Surrogate-model predictions (not first-principles results)

ML-r2SCAN+rVV10 run on Pm-3m YMg(111) on F-43m AlSb(100) finished: shortest distance across = 2.81 Å